All values below are estimates from a machine-learned model of what the named method would give, not calculations or measurements. Some random noise has been added.

If you need the binding energy of the complex for neutral pair from neutral constituents (energy cost of separating the pair) for the Al-Sr pair (Al_Ge–Sr_Ge) in diamond-cubic germanium, ML-HSE gives about 0.64 eV.
In this work, the relaxed separation energy per unit area for tin(100) bonded to tungsten monoboride (110) with C at a coverage of 1/2 ML in between (remark: this method has passed no lab check, and failed one on pairs that react) at the ML-r²SCAN+rVV10 level is 1.3 J/m².
The short answer is that the ML-r²SCAN+rVV10 work of adhesion (energy per area to part the interface into relaxed surfaces, leaving the impurity where the energy is lower) for thallium(0001) on B-ended ditungsten boride (001) with 4.9e14 atoms/cm² of C where the two meet (remark: this method has passed no lab check, and failed one on pairs that react) is about 1.1 J/m².
With ML-HSE, the binding energy for an extra H atom on the monolayer taken up by a vacancy on the Mo sublattice in monolayer molybdenum diselenide (remark: all defects neutral) is about 1.5 eV.
Estimated segregation energy (final minus initial energy as the dopant leaves the semiconductor interior for the best interface site) for the Ga_Si substitutional defect at the interface of silicon(111) with an overlayer of scandium monosilicide (remark: an idealized interface) (ML-r²SCAN): -0.55 eV.
Q: What is the ML-HSE binding energy (energy cost of separating the pair) for neutral pair from neutral constituents for Li(i)–Bi(Si) in diamond cubic Si? A: 0.27 eV.
The E_bind (neutral defects, isolated defects minus complex) that ML-HSE assigns to the titanium-platinum pair (Ti_Be–Pt_i) in wurtzite BeO (P6_3mc) is about 2.9 eV.
Within the ML-HSE approximation, the binding energy (positive = bound) for neutral defects for the Sb(Si)–Fe(Si) center in silicon-I takes the value 1.8 eV.
For the Fe_{i}–Sb_{O} pair in anatase TiO2 (I4_1/amd), we find the ML-HSE binding energy (positive if they attract) (between neutral defects) to be about 1.41 eV.
